Estimates, from a fitted model

For each compound: ML-estimated room-temperature resistivity [μΩ-cm]; ML-estimated melting temperature T_m [kelvin]; ML-estimated Debye θ [K]; ML-estimated modulus of compression [GPa]; ML-estimated atomic volume Ω [Å³/atom]
Ru₂BaP₂: 49.8, 1800, 322, 86, 19.69
TbFe4As12: 328, 1400, 415, 125, 16.67
Ca2LiInSi2: 89, 1300, 379, 52, 22.5
Nb₂FeC₀.₉Al₀.₁: 107, 2000, 449, 221, 13.45
Zr2SiC: 35.5, 2500, 531, 164, 15.71
Fe3CoN: 98, 1400, 372, 174, 10.76
ScB₄: 26.1, 2900, 1025, 197, 9.20
ReIrO₄: 58, 1800, 436, 291, 10.76